Compound  Symmetry  System  Method  Workfunction [eV]
Zn2H  P-3m1, #164  (01-13) slab  ML-r2SCAN+rVV10  4.2